| Formula | Space group | Method | Remark | Highest zone-center phonon [cm⁻¹] |
|---|---|---|---|---|
| Sr7Si3Ag2Pd7O28 | C2/c | ML-DFT-r2SCAN | without LO-TO splitting | 898 |
| Ca5CuO6 | C2/m | ML-DFT-r2SCAN | without LO-TO splitting | 515 |
| Cu2Ru2Pr | P4/mnc | ML-DFT-r2SCAN | without LO-TO splitting | 272 |
| Sr6CdHf(GaO3)6 | R-3 | ML-DFT-r2SCAN | without LO-TO splitting | 809 |
| SrRu(BO3)2 | R-3 | ML-DFT-r2SCAN | without LO-TO splitting | 1234 |
| IrCaGeO5 | Pnma | ML-r²SCAN+U | without LO-TO splitting | 835 |
| Pb4SbTe3 | Pm-3m | ML-r²SCAN+rVV10 | without LO-TO splitting | 105 |
| Er3Tc2Sn3Pd6Pt6 | C2/m | ML-DFT-r2SCAN | without LO-TO splitting | 226 |